Predictions of a model fitted to DFT for possibly hypothetical materials

Calculations on Fm-3m LiBr(100) on Cmme Pb2OClF(111) with ML-r2SCAN+rVV10 with HSE06 band edges yield a valence offset (film less substrate) of -0.1 eV. With ML-r2SCAN+rVV10 with HSE06 band edges, we obtain for LaSF(001) on a Bi2OS2(001) substrate, fit 2 a valence offset (film less substrate) of -1.1 eV. Calculations on t-HfO2(100) on a Si2CN4(100) substrate with ML-r2SCAN+rVV10 with HSE06 band edges yield a valence offset (film less substrate) of -1.3 eV. Calculations on CaTiO3(100) on a CoAl2O4(100) substrate with ML-r2SCAN+rVV10 with HSE06 band edges yield a valence offset (film less substrate) of -1.1 eV.